Neural-network predictions for possibly hypothetical materials

ML-r2SCAN meta-GGA gives Cu1 O12 Zr12 (#123) a bulk modulus B of 208 GPa.
ML-r2SCAN meta-GGA predicts that Nb2 O6 Ta1 (#60) has a shear modulus G of 84 GPa.
an ML model of a dielectric-dependent hybrid with spin–orbit coupling predicts that the NaTa$_x$Sb$_{1-x}$O$_3$ (x = 0.75)/K$_{0.5}$Na$_{0.5}$Ta$_{0.25}$Nb$_{0.75}$O$_3$ interface, strained to KNbO$_3$ (001) (remark: this method failed a lab check) has a VBO (first layer relative to the second layer) of -0.3 eV.
ML-r2SCAN meta-GGA gives MgMn2As2 (Pa-3) (temperature: 300) a mean κ$_{lat}$ at 300 K with no phonon–isotope scattering (r2SCAN phonon BTE) of 2.6 W/(m K).
ML-r2SCAN meta-GGA predicts that a dilute Ge dopant in fcc platinum has a ΔH$_{sol}$ (elemental solute reference) of -0.7 eV.
ML-r2SCAN with HSE06 band edges predicts that antisite nitrogen on the germanium sublattice (N$_{Ge}$) in zinc germanium nitride (#33) (remark: further charges may be stable) has a donor level (+1/0) above E$_v$ of 1.8 eV.
ML-r2SCAN+U gives RbPd(HCO2)3 (C2/c) a heat of formation of -1.1 eV atom⁻¹.
ML-r2SCAN+rVV10 predicts that a film of NbAl$_2$(111) (Fddd) on hexagonal CdSe(10$\bar{1}$0) (remark: this method failed a lab check) has an ideal work of separation (W$_{sep}$) of 1.2 J/m².
ML-B3LYP predicts that Be1 Mg3 S4 (#160) has a high-frequency dielectric constant ε$_∞$ of 3.9.
ML-r2SCAN with HSE06 band edges predicts that the LaSi$_2$/InAlP$_2$(001) interface (remark: this method failed a lab check) has an electron injection barrier of 1.0 eV.
ML-HSE06 hybrid DFT predicts that Ba2TlBi3PbO10 (P-1) has a predicted bandgap of 2.6 eV.
ML-r2SCAN+rVV10 predicts that a dilute substitutional nitrogen impurity (N$_{C}$) in carbon (#194) has a ΔH$_{sol}$ (elemental solute reference) of 1.0 eV.
ML-HSE06 with spin–orbit coupling gives the Al$_x$Ga$_{1-x}$N (x = 0.1875)/In$_{0.1875}$Al$_{0.125}$Ga$_{0.6875}$N interface, strained to In$_{0.3125}$Al$_{0.6875}$N (0001) (remark: this method failed a lab check) a CBO (second layer relative to the first layer) of -0.5 eV.
ML-r2SCAN meta-GGA gives an amorphous SiO$_2$–HfO$_2$ dielectric stack incorporating a layer of Hg–Sr–O with cation fractions of 50% Hg and 50% Sr (remark: a learned potential made the glass; this method failed a lab check; the HfO2 is largely crystalline) a ΔV$_{th}$ of -1.07 V.
ML-HSE06 hybrid DFT predicts that an oxygen self-interstitial (O$_{i}$) in As2 Mg4 O9 (#14) (remark: further charges may be stable) has a donor level (+1/0) above E$_v$ of 1.2 eV.
ML-r2SCAN meta-GGA gives Au4 In1 Nb2 Zn3 (#115) a shear modulus G of 35 GPa.
ML-r2SCAN meta-GGA predicts that the Hf$_5$Si$_3$/Si(111) interface, with interfacial C has a specific interface energy γ$_i$ of 0.9 J/m².
ML-r2SCAN meta-GGA predicts that Ca2 F12 La4 Ni1 O4 Sr1 (#2) has a predicted bandgap of 3.0 eV.
ML-r2SCAN+rVV10 with HSE06 band edges gives P-3m1 SnS2(0001) on P4/nmm BaHCl(001) a VBO (film relative to the substrate) of -0.9 eV.
ML-r2SCAN with HSE06 band edges gives the nitrogen vacancy (V$_{N}$) in Be2 In1 N4 P1 (#121) (remark: further charges may be stable) an acceptor level (0/−1) above E$_v$ of 3.5 eV.
ML-r2SCAN meta-GGA predicts that Ca9 N18 Sn4 Zr5 (#12) has a r2SCAN electronic dielectric constant of 7.3.
ML-r2SCAN meta-GGA predicts that Sr2BiAlO6 (P-3m1) has a mean κ$_{lat}$ at 300 K with no phonon–isotope scattering (r2SCAN phonon BTE) of 2.8 W/(m K).
ML-r2SCAN meta-GGA gives W5MgCr4 (P4/mmm) a predicted bandgap of 0.0 eV.
ML-r2SCAN+rVV10 predicts that the (10-1) surface of Th4OsSe3 (P2/c) has an E$_{surf}$ of 1.0 J/m².